Estimated by a model fitted to DFT

According to ML-r2SCAN, diffusing Mo interstitials in the +2 charge state in Sc2O3 (Ia-3) (bixbyite) has a migration barrier of 1.83 eV.
At the surrogate r2SCAN level, C-site Sc with an adjacent C vacancy in the +1 charge state in C (Fd-3m) (diamond-cubic) shows an activation energy for migration of 9.59 eV.
At the ML-r2SCAN level, Ga(N) diffusing via V(N) in ZrN (rock-salt) shows a migration enthalpy of 3.85 eV.
According to surrogate r2SCAN, K_Ni + V_Ni complex in NiSi (Pnma) (orthorhombic) has a migration energy of 2.59 eV.
According to surrogate r2SCAN, Ta interstitial in the 0 charge state in zinc-blende BAs has a migration barrier of 2.54 eV.
According to estimated HSE06, Nb(i) carrying total charge +2 in zinc-blende ZnS has a hopping barrier for long-range diffusion of 1.33 eV.
At the ML-predicted r2SCAN level, Zn migration by the vacancy mechanism in ZrO2 (P21/c) (monoclinic, on Zr's site, paired with a vacancy of Zr, charge -6) shows a migration barrier of 2.07 eV.
At the ML-r2SCAN level, the 0 state of the Co interstitial in quartz-type GeO2 shows an activation energy for migration of 0.48 eV.